Learned estimates of DFT results for real and hypothetical materials (not simulated directly):

Crystal  Symmetry  Case  Theory  Result
AgCr4Te8  F-43m  -  ML-r²SCAN  saturation magnetisation μ_0M_s 0.353 T
triclinic ZnFe2AgPt2F18  No. 2  -  ML-r²SCAN+U shifted to the HSE06 gap  direct optical absorption onset E_onset at 10 μm⁻¹ 2.40 eV
monoclinic Ba2Rh2O5  No. 5  -  ML-r²SCAN  ρ_calc 6.79 g/cm3
monoclinic MgNb2Co3Bi3  No. 9  -  ML-r²SCAN shifted to the HSE06 gap  estimated excess of the optical onset over the energy gap 0.247 eV
tetragonal Y2AgSb4Ga3  No. 115  -  ML-r²SCAN  imaginary part of the interband dielectric function at 2 eV 23.9
Ca3La2Mg5Sn2Pt9  C2/m  -  ML-r²SCAN  total DOS at the Fermi energy calculated with SOC 0.389 per eV per atom
rhombohedral La2CuAl  No. 160  -  ML-r²SCAN+rVV10  650 nm reflectance 63.3 %
tetragonal Ti2ScSn  No. 123  -  ML-r²SCAN  stiffness coefficient c66 78.9 GPa
monoclinic Si2MoO6  No. 15  -  ML-r²SCAN+U  stiffness coefficient c33 196 GPa
rhombohedral Ag2ZrTeO6  No. 148  -  ML-r²SCAN  electron polaron effective mass 0.54 m_0
rhombohedral MgMn2Al3Cr4Sb2  No. 166  -  ML-r²SCAN  largest site-resolved magnetic moment 3.64 μ_B
rhombohedral TiVFe5Bi2Ru  No. 166  -  ML-r²SCAN  current spin polarization 38 %
hexagonal SrLaSn  No. 194  -  ML-r²SCAN  fraction of daylight transmitted by a 10-nm-thick film 28.4 %
NaMgBeF5  C2/c  -  ML-r²SCAN shifted to the HSE06 gap  reciprocal dispersive power 128
cubic Cs3Co(NO2)6 (caesium cobaltinitrite)  No. 202  -  ML-r²SCAN+U  spacing of the two lowest conduction bands in the spin channel of the CBM 0.01 eV
monoclinic MgFe3O(PO4)3  No. 11  (100) surface  ML-r²SCAN+U  occupied surface-state energy relative to the VBM 0.58 eV